Values estimated by a neural network (not calculations)

## Sn in Fd-3m, isolated Zn impurity
ML-r²SCAN results
heat of solution from its element: 0.50 eV

## junction between InxGa1−xAs (x = 0.4375) and In0.1875Al0.1875Ga0.625As0.125Sb0.875, coherently strained to (001)-oriented In0.125Al0.875Sb
ML-HSE06 + SOC results
remark: this method failed a lab check
electron barrier from the first layer into the second: 0.79 eV